We used a machine-learned model to estimate what the named method would give for every value below; these are not calculations or measurements. Some random noise has been added.

Checked the ML-HSE06 pairing energy (isolated neutral defects minus neutral pair, positive if bound) for Zr at a site normally held by Sc in the first coordination shell of a single Ti interstitial in Sc2O3 and got 0.3 eV.
What does ML-HSE06 give for the neutral binding energy (referenced to the two isolated neutral defects, positive if pairing is favoured) of the Ti monovacancy next to Bi substituting for Ti in rutile TiO2? about 3.16 eV.
The ML-HSE06 prediction for the defect-pair binding energy (all species neutral, positive for attraction) of the 1NN complex of the O_As substitutional defect with one Zn atom in an interstitial position in zinc-blende BAs is 3.33 eV.
For a pair of adjacent defects in bixbyite Sc2O3 comprising the Ru_Sc substitutional defect and substitutional Br on the O site, ML-HSE06 gives the pair binding strength (energy by which the neutral pair lies below its separate neutral constituents) as 1.3 eV.
For a single H interstitial with interstitial F as its nearest neighbour in GaAs (F-43m), we find the ML-HSE06 pair stabilization energy (energy saved by combining two neutral defects into a neutral complex) to be 2.1 eV.
Question: For the 1NN complex of an adsorbed S atom with one Al atom adsorbed on the sheet in monolayer WS2, what is the pairing energy (isolated neutral defects minus neutral pair, positive if bound) in ML-HSE06? Answer: about 3.4 eV.
System: an interstitial B atom directly beside the Na_B substitutional defect in BAs (remark: all defects neutral); functional: ML-HSE06; binding energy: 5.0 eV.
